amorphous silicon titanium oxynitride (Ti/(Si+Ti) = 0.23, N/(N+O) = 0.65) was studied in ML-r²SCAN+rVV10 (remark: a learned potential made the glass), where its Young's modulus (Y) equals 172 GPa.